Machine-learning estimates, not calculations

When Fm-3m SrF2(110) on P-62m SrP(10-10) is calculated with estimated r2SCAN+rVV10, the work of separation is 0.84 J/m². When cubic AgSbF<sub>6</sub> (100) with a β-W (100) overlayer is calculated with estimated r2SCAN+rVV10 (remark: this method failed a lab check: work of separation), the work of separation is 2.4 J/m². We ran estimated r2SCAN+rVV10 on R-3c Ga2O3(0001) on R3m MoS2(0001) and found that its work of separation is 0.47 J/m². When P4/nmm TmOI(001) on I-4 ZnIn2Se4(100) is calculated with estimated r2SCAN+rVV10, the work of separation is 0.14 J/m². When Pm-3m TmIn3(111) on Fm-3m NdSb(100) is calculated with estimated r2SCAN+rVV10, the work of separation is 1.14 J/m². When R-3c Al2O3(0001) on R-3m RbLuS2(0001) is calculated with estimated r2SCAN+rVV10, the work of separation is 0.49 J/m². When orthorhombic FeB (110) with a bcc Na (110) overlayer is calculated with estimated r2SCAN+rVV10, the work of separation is 1.29 J/m². We ran estimated r2SCAN+rVV10 on orthorhombic MgTi<sub>2</sub>O<sub>5</sub> (001) with a tetragonal MoO<sub>2</sub> (100) overlayer (remark: this method failed a lab check: work of separation) and found that its work of separation is 1.73 J/m².